Calculated results with some random noise added

| formula | symmetry | case | method | remark | trap depth Ec − Et (3−/2−) [eV] |
|---|---|---|---|---|---|
| wurtzite AlN | P63mc | C on N's site next to Li on Al's site | approximate HSE06 | C_N–Li_Al can rearrange into a lower defect | 0.9 |